Properties predicted by machine learning for real and hypothetical materials (not calculations):

With ML-r²SCAN, we obtain for a-In₀.₆Ga₀.₂Si₀.₂Ox (remark: a learned potential made the glass) a static k value of 12.5.

With ML-r2SCAN+rVV10 with HSE06 band edges, we obtain for monolayer InSe on PdTe2 (remark: this method failed a lab check) an n-type barrier height of 0.66 eV.

Calculations on the a-SiO₂/a-HfO₂ interface with Tm–Tc oxide interlayer (cation ratio 75:25) with ML-r²SCAN (remark: a learned potential made the glass; this method failed a lab check; the HfO2 is largely crystalline) yield a ΔVth of -0.234 V.

With ML-r2SCAN+rVV10, we obtain for the CuZn(110)/dinickel silicide (210) interface (remark: this method failed a lab check) a work of separation of 3.19 J m-2.